# Output of a DFT surrogate for possibly hypothetical materials

crystal; symmetry; method; gap to the next-higher conduction band [eV]
Li3InP2; I-42d; ML-r2SCAN; 0.13
C7H6AgF3Se2O2; P-1, no. 2; ML-r²SCAN+rVV10; 0.12
BaCa2F6; C2/m, no. 12; ML-r2SCAN; 1.62
RbAgZrCl6; P312, no. 149; ML-r²SCAN+rVV10; 0.01
Y2Se2O; Immm, no. 71; ML-r²SCAN+rVV10; 1.77
NaP4RhSeS15; P1, no. 1; ML-r2SCAN; 0.19
Se10H15NO3; P21, no. 4; ML-r²SCAN+rVV10; 0.04
NaAcBe2H8; P-3, no. 147; ML-r2SCAN; 0.28
K3NaN2O7; C2221; ML-r2SCAN; 0.06
Ba2HfInF11; Cm, no. 8; ML-r2SCAN; 1.24
ordered Cs0.5K0.5CuTe0.5S0.5; Pmmn, no. 59; ML-r2SCAN; 0.13
Ca2ZrN3; P-1, no. 2; ML-r2SCAN; 0.71
Rb2ThI2Br4; I4/mmm, no. 139; ML-r²SCAN+rVV10; 0.03
MgS2; P21/c, no. 14; ML-r2SCAN; 0.10
Nd2Bi2Ti3O12; I4/mmm, no. 139; ML-r2SCAN; 0.07
C8H7FO2Ru; P-1, no. 2; ML-r²SCAN+rVV10; 0.03
C6Br24F6N2O2Zn; C2/m, no. 12; ML-r²SCAN+rVV10; 0.04
La2CdS4; Fd-3m; ML-r2SCAN; 0.95
P9H10ClHfO3S; P-1, no. 2; ML-r²SCAN+rVV10; 0.04
SrSi2O2N2; Cmc21, no. 36; ML-r2SCAN; 0.81
CsScAs2Se4S3; C2, no. 5; ML-r²SCAN+rVV10; 0.45
In3RhH4; Cmcm, no. 63; ML-r2SCAN; 0.46
Ti3TeI4Cl3; P3m1, no. 156; ML-r²SCAN+rVV10; 0.08
Co9H24C9N16; P-1, no. 2; ML-r²SCAN+rVV10; 0.13
Tm2LuTa3O12; P-1, no. 2; ML-r2SCAN; 0.05
TlCuS; P4/nmm; ML-r2SCAN; 0.51
KRb4Li3O4; P-1; ML-r²SCAN+rVV10; 1.26
Rb2SbBr5; I4mm; ML-r²SCAN+rVV10; 0.87
Li4ScF7; P6322, no. 182; ML-r2SCAN; 0.02
AlAg2As2C2S2N; C2/c, no. 15; ML-r2SCAN; 0.16
Zr3O5(O2); P-31m, no. 162; ML-r²SCAN+rVV10; 0.41
Zn2GeB2O7; P-421m, no. 113; ML-r2SCAN; 2.07